Estimates from a network trained on simulations for materials that may not exist:

Calculations on La3Yb3GaCu3 [P6_3/mmc] with ML-r²SCAN yield an elastic stiffness constant C12 of 34 GPa. With ML-r²SCAN, we obtain for Gd2RhB6 [Pbam] a mean acoustic wave velocity of 4.8 km s⁻¹. Calculations on YZnHC [P4/nmm] with ML-r²SCAN yield an average interband contribution to Im(ε) in the 800–2500 nm range of 14. Calculations on SrYCuGaO5 [Cc] with ML-r²SCAN shifted to the HSE06 gap yield an Abbe number V_d of 16.